# Machine-learning estimates for known or invented materials (not simulated directly)

Crystal  Space group  System  Theory  Remark  Result
Ca2Mn12P7  No. 174  -  ML-r²SCAN  -  shear modulus 66 GPa
amorphous Al–Si–O–N (22 at.% Al, 21.1 at.% Si, 19.9 at.% O and 36.9 at.% N)  -  -  ML-r2SCAN with HSE06's shift  a learned potential made the glass; this method failed a lab check  predicted Tauc gap 4.7 eV
Mo2Ni9Zn (104) surface  No. 123  -  ML-RPBE  -  adsorption energy of H by RPBE -0.6 eV
PtCrRhO6  P-31c  -  ML-r²SCAN  -  formation energy -1.2 eV per atom
scandium(III) sulfide (30-2) surface  No. 12  -  ML-r²SCAN  -  surface energy 0.5 J/m²
Ba8Si14Ge6Ir4Pt7 (001) surface  No. 10  -  ML-r²SCAN  -  work function 2.5 eV
Be2Zr7O16 (11-23) surface  No. 148  from the bulk band edges  ML-r²SCAN  -  ionization energy 7.1 eV
PtBi on 6H-SiC(0001)  -  -  ML-r2SCAN with HSE06 band edges  this method failed a lab check  electron barrier 1.4 eV
Cu2Mo2Te5  P21/c  (100) surface  ML-r2SCAN+rVV10  -  surface energy 0.2 J/m²
CaFe3In2 (201) surface  No. 65  -  ML-r²SCAN  -  surface energy 1.1 J/m²
cubic MgAg (111)/cubic Y2O3 (110) interface  -  -  ML-r2SCAN+rVV10  this method failed a lab check  work of separation 1.3 J/m²
amorphous S oxynitride with 36% N  -  -  an ML model of a learned potential  -  density 3.1 g/cm³